Crystal  Symmetry  Theory  Shear modulus [GPa]
Sc2TeS2  Fdd2  ML-r2SCAN  32.3
K2S3Sn2  I213, No. 199  ML-r2SCAN+rVV10  7.8